Surrogate-model predictions

Q: What does estimated hybrid DFT (HSE06) give for a vacancy of Hf next to interstitial Mn in monoclinic HfO2 in P21/c (remark: shallow levels aren't counted)?
A: The ε(-2/-3) − Ev is 4 eV.